ML-r²SCAN predicts that the (110) surface plane of RaVF6 [P-1] has a surface energy of 0.25 J/m².

an ML model of an optimally tuned hybrid with spin-orbit coupling predicts that Rb4Te3As2Se3 [P-1] has an estimated band gap of 2.06 eV.

ML-r2SCAN+rVV10 predicts that bilayer MgSe (remark: this method failed a lab check) has a work of separation of 0.261 J/m².

ML-r²SCAN predicts that O solute in Cu at 400 K has a free energy of segregation to grain boundaries of -0.89 eV.

ML-r2SCAN+rVV10 gives bilayer ONi2Te2 (remark: this method failed a lab check) a work of separation of 0.413 J/m².

ML-r2SCAN+rVV10 gives bilayer TlTeBr (remark: this method failed a lab check) a work of separation of 0.291 J/m².

ML-r2SCAN+rVV10 gives a trigonal Ge2Sb2Te5(0001)/cubic antiperovskite Sr3BiN(100) stack, fit 3 (remark: this method failed a lab check) a work of separation of 0.81 J/m².

ML-r²SCAN predicts that CaFe4Pt2 [P42/mnm] has a bulk modulus of 132 GPa.

ML-r2SCAN+rVV10 gives amorphous Si56Ca31Ti13 oxide (remark: a learned potential made the glass) a density of 2.79 g/cm³.

ML-r²SCAN predicts that Cu3Se2/ZnTe(110) has an interface energy of 0.35 J/m².

ML-r²SCAN predicts that In2BiTe [P-3m1] has an estimated band gap of 0.00 eV.

ML-r2SCAN+rVV10 predicts that NaSnSbTe3 [C2/m] has a formation energy of -0.42 eV per atom.

ML-r²SCAN predicts that the (010) surface of SrPdPt [Imma] has a surface energy of 1.16 J/m².

an ML model of a learned potential predicts that amorphous Al78Ta14Se4Ti4 oxide has a density of 3.97 g/cm³.

ML-HSE06 + SOC predicts that an In0.5625Al0.4375As0.25P0.75/AlAsSb (43.75% Sb) heterostructure grown on GaAs(001) (remark: this method failed a lab check) has an electron barrier from the first layer into the second of -0.18 eV.

ML-r²SCAN predicts that BiPRu2O12 [I41/amd] has a hole mass of 3.5 m_e.

ML-r2SCAN with HSE06 band edges predicts that Zr3Fe/InGaP2(001) (remark: this method failed a lab check) has an electron barrier of 0.66 eV.

ML-r²SCAN gives the (103) surface of Rh2O3 [P-4] a surface energy of 1.63 J/m².

ML-HSE06 + SOC predicts that an AlPSb (68.75% Sb)/InPSb (56.25% Sb) heterostructure grown on InAs0.5P0.5(001) (remark: this method failed a lab check) has an electron barrier from the first layer into the second of -0.46 eV.

ML-r²SCAN predicts that C15H11ClO4 [P21] has an electronic permittivity of 2.96.

ML-r2SCAN+U+rVV10 predicts that W6PCl17 [C2] has a mean electron effective mass of 15.9 electron masses.

ML-r2SCAN+rVV10 gives MgBi2O4 [Cmcm] a mean electron effective mass of 0.49 electron masses.

an ML model of a learned potential predicts that non-crystalline GaGeS (atomic ratio Ga:Ge:S = 25:21:54) has a density of 3.44 g/cm³.

ML-HSE06 + SOC gives an InAlAs (37.5% In)/In0.3125Ga0.6875As0.625Sb0.375 heterostructure grown on GaSb(001) (remark: this method failed a lab check) an electron barrier from the first layer into the second of -0.47 eV.

ML-DD-RSH-CAM predicts that As vacancy in Na4AgAs2Au [P21] (remark: further charges may be stable) has a transition level above valence band (+1/0) of 1.08 eV.

ML-RPBE predicts that the (1-11) surface of Mn8GeSi7 [P-1] has an adsorption energy of N by RPBE of -0.37 eV.

an ML model of a dielectric-dependent hybrid + SOC predicts that a K0.5Ag0.5NbO3/KSbO3 heterostructure grown on SrHf0.25Ge0.75O3(001) (remark: this method failed a lab check) has a hole barrier from the first layer into the second of 0.87 eV.

ML-GGA-PBEsol predicts that a neutral Ca vacancy (VCa) in CaPt3Ga2 [Pmmm] (Ca-rich) has a formation energy of 3.40 eV.

ML-r²SCAN gives Er3InS6 [Cmc21] an electronic permittivity of 6.14.

ML-r²SCAN predicts that a single tungsten impurity atom in hafnium metal [P63/mmc] has a heat of solution from its element of 1.38 eV.

an ML model of a dielectric-dependent hybrid + SOC predicts that a SrTi0.25Ge0.75O3/PbSn0.5Ti0.5O3 heterostructure grown on Ba0.5Pb0.5HfO3(001) (remark: this method failed a lab check) has a hole barrier from the first layer into the second of -0.39 eV.

ML-r2SCAN with HSE06 band edges gives Si on Zn's site in Cu2ZnSiS4 [I-42m] (remark: further charges may be stable) a transition level above valence band (0/-1) of 2.19 eV.